These calculated values have been blurred a little, so none is exact.

Within approximate r2SCAN+rVV10, the work of separation for titanium nitride (100) covered by vanadium diboride (101̄2) comes to 3.2 J/m².
The approximate HSE06 with spin–orbit coupling data give the shift of the electron barrier for Sb in a void of the film (site 1, with 1 Ti, 4 Ge and 5 Si as neighbours) at a contact of amorphous Ti0.50(Si,Ge)0.50 on Si0.5Ge0.5, sample 14 as 0.3 eV.
The approximate PBE0 result for the transition level above valence band (0/-2) of a nitrogen–lanthanum defect pair (N_O–La_Hf) in ordered Hf₀.₅Zr₀.₅O₂ (Pc, long-range-ordered alloy) is about 3.0 eV.
For reference, the approximate HSE06 hybrid DFT binding energy (positive if they attract) (between neutral defects) for Ta on Sn's site next to a vacancy of O in rutile SnO2 (P42/mnm) is -0.20 eV.
Based on approximate PBE0, the binding energy (positive if they attract) (Sr_Hf(-2) + W_Hf(+1) → Sr_Hf–W_Hf(-1)) for Sr on Hf's site next to W on Hf's site in HfZrO4 (Pc, an ordered alloy) is estimated at about 0.47 eV.
Evaluating the segregation energy (from the interior of Al0.5Ga0.5As) for substitutional Sn on the Al or Ga site at the Al₀.₅Ga₀.₅As/GaAs(001) heterointerface (0.78×10¹⁴ cm⁻²) with approximate r2SCAN meta-GGA gives about 0.05 eV.
Using approximate HSE06 hybrid DFT, we find that the transition level above valence band (+8/+7) for a tungsten–carbon defect pair (W_In–C_O) in bixbyite indium oxide (Ia3̄) (remark: the host may rearrange around C_O–W_In(+8); C_O–W_In(+8) may not be converged; C_O–W_In(+7) has rearranged away from the named sites; the host may rearrange around C_O–W_In(+7); C_O–W_In(+7) may not be converged; a level of C_O–W_In may be missing) is 0.21 eV.
Property: migration barrier (along [0 0 1]); system: Zrᵢ diffusion in zircon-type hafnium silicate (q = +4); approximate HSE06 hybrid DFT value: about 1.3 eV.
The solute-vacancy binding energy (positive if they attract) that approximate r2SCAN meta-GGA assigns to vacancy-mediated indium diffusion on the ruthenium sublattice in hcp ruthenium is 0.65 eV.
With approximate HSE06 with spin–orbit coupling, the electron barrier from the first layer into the second for Al₀.₀₆₂₅Ga₀.₉₃₇₅As₀.₅₆₂₅Sb₀.₄₃₇₅/In₀.₀₆₂₅Al₀.₉₃₇₅As₀.₈₁₂₅Sb₀.₁₈₇₅, pseudomorphic on InP(001) is about 0.53 eV.
Within approximate r2SCAN with HSE06 band edges, the hole barrier for a chromium/InGaP₂(001) Schottky contact (remark: this method failed a lab check: a barrier's change between two contacts on one III–V crystal; this method failed a lab check: a barrier's change between two nitrides or other such compounds on Si or Ge) comes to about 1.3 eV.
Checked the approximate HSE06 with spin–orbit coupling hole barrier from the first layer into the second for GaAs₀.₁₂₅Sb₀.₈₇₅/AlAs₀.₁₂₅Sb₀.₈₇₅, pseudomorphic on AlAs₀.₁₂₅Sb₀.₈₇₅(001) and got about 0.52 eV.
